| compound | symmetry | case | theory | remark | transition level above valence band (0/-1) [eV] |
|---|---|---|---|---|---|
| Ba4Bi2O | I4mm | N on O's site | ML-HSE06 | further charges may be stable | 0.1 |
| ZnSr₂S₃ | #62 | N on the S site (NS) | ML-r2SCAN with HSE06 band edges | further charges may be stable | 1.3 |
| Lu₂BaO₄ | #62 | F on the O site (FO) | ML-HSE06 | further charges may be stable | 5.1 |
| Zr₃La₄O₁₂ | #1 | Nb on the Zr site (NbZr) | ML-HSE06 | further charges may be stable | 4.6 |
| LuNbO4 | Imm2 | Si on Nb's site | ML-r2SCAN with HSE06 band edges | further charges may be stable | 1.1 |
| NiP2O6 | C2/c | O vacancy | ML-DD-RSH-CAM | further charges may be stable | 7.1 |
| ordered In₀.₈₇₅Al₀.₁₂₅P | #216 | Ga on the P site (GaP) | ML-HSE06 | further charges may be stable | 0.8 |
| HgP₂ | #96 | Ge on the P site (GeP) | ML-HSE06 | further charges may be stable | 0.4 |
| RhInS₃ | #141 | In vacancy defect (VIn) | ML-r2SCAN with HSE06 band edges | further charges may be stable | 0.7 |
| B1 AlN | - | Ni on the Al site (NiAl) | ML-HSE06 | further charges may be stable | 0.9 |
| DyAl3Cl12 | P3112 | Pb on Dy's site | ML-DD-RSH-CAM | further charges may be stable; 4f levels left out | 3.1 |
| SrAs₂F₁₂ | #1 | F vacancy defect (VF) | ML-HSE06 | further charges may be stable | 5.1 |